Every entry in this file is a machine-learned estimate of what the listed functional would return, not a calculated or measured result. Some random noise has been added.

We consider interstitial Na sitting between the LaOs2 film and the Si(111) surface (remark: an idealized interface), for which the ML-estimated r²SCAN segregation energy per dopant atom is -0.98 eV.
In the ML-estimated r²SCAN description of a single W interstitial at the plane of contact between PtGe (MnP type) and Si(111) (remark: an idealized interface), the segregation energy (negative when the best interface site is more stable than a site inside the semiconductor) is -2.28 eV.
For the segregation energy (negative when the best interface site is more stable than a site inside the semiconductor) of the Pd_i defect at the plane of contact between RhGa and Si(111) (remark: an idealized interface), ML-estimated r²SCAN yields about -1.3 eV.
Density functional theory with ML-estimated r²SCAN puts the minimum segregation energy (interface minus semiconductor interior, at the most favourable site) for an extra Pd atom between lattice sites at the SiGe(001) face beneath a layer of Ti (remark: an idealized interface) at about -1.8 eV.
If you need the dopant segregation energy (best interface site relative to the semiconductor interior, negative if the interface is preferred) for the Pt3Sn/Si(001) interface with a substitutional B atom (remark: an idealized interface), ML-estimated r²SCAN gives -0.5 eV.
For the dopant segregation energy (best interface site relative to the semiconductor interior, negative if the interface is preferred) for substitutional Bi on the Ge site at the Ge(001) face beneath a layer of Cr (bcc) (remark: an idealized interface), the ML-estimated r²SCAN value is -1.4 eV.
Note on the amorphous Nb2O5/Si(001) interface with vanadium at an interstitial site (remark: an idealized interface; a learned potential made the glass): segregation energy (best interface site versus semiconductor bulk, negative values favour pile-up) with ML-estimated r²SCAN is about -0.4 eV.
For the Nb_i defect at an interface site in the CoAl (CsCl type)/Si(001) stack (remark: an idealized interface), we find the ML-estimated r²SCAN interface segregation energy (lowest-energy interface site minus semiconductor bulk site) to be -2.2 eV.
Applied to the Ti interstitial in the interfacial region of amorphous Y2O3/SiGe(001) (remark: an idealized interface; a learned potential made the glass), ML-estimated r²SCAN gives the segregation energy (minimum dopant energy over interface sites minus its energy within the semiconductor) as -2.92 eV.
The ML-estimated r²SCAN result for the segregation energy (minimum dopant energy over interface sites minus its energy within the semiconductor) of interstitial Cl at the junction of Zr2Cu (relaxed from COD 1524981) and Si(111) (remark: an idealized interface) is -2.5 eV.
ML-estimated r²SCAN | one Ge atom in place of a host Si atom at the boundary between Si(110) and a film of Lu (remark: an idealized interface) | dopant segregation energy (positive if the dopant prefers the semiconductor interior to every interface site) | 0.0 eV
According to ML-estimated r²SCAN, the dopant segregation energy (best interface site relative to the semiconductor interior, negative if the interface is preferred) for substitutional N at the boundary between Si(001) and a film of VIr (relaxed from COD 2310206) (remark: an idealized interface) equals -3.51 eV.
The entry for Se substituting for Si at the Si(001) face beneath a layer of Zr5Ge3 (remark: an idealized interface) records the ML-estimated r²SCAN dopant segregation energy (positive if the dopant prefers the semiconductor interior to every interface site) as -3.34 eV.
